Task: estimate the ML-HSE06+SOC result for the interface of aluminum nitride with Mg0.0625Cd0.0625Zn0.875O, pseudomorphic on GaN(0001) (remark: this method failed a lab check).
Answer: band offset VBM(AlN) − VBM(Mg0.0625Cd0.0625Zn0.875O) -0.58 eV